Machine-learning estimates:

According to ML-r2SCAN+rVV10, InRb3S3 (C2/m) (remark: without LO-TO splitting) has a highest phonon wavenumber at q = 0 (without LO–TO splitting) of 339 cm-1.
According to ML-DFT-r2SCAN, RaSr2O6 (C2/c) (remark: without LO-TO splitting) has a highest phonon wavenumber at q = 0 (without LO–TO splitting) of 941 cm-1.
At the ML-r2SCAN+U level, NH4MnPO4·H2O (Pnma) (remark: without LO-TO splitting) shows a highest phonon wavenumber at q = 0 (without LO–TO splitting) of 3711 cm-1.
According to ML-DFT-r2SCAN, BaHfSe2S (Pnma) (remark: without LO-TO splitting) has a highest phonon wavenumber at q = 0 (without LO–TO splitting) of 368 cm-1.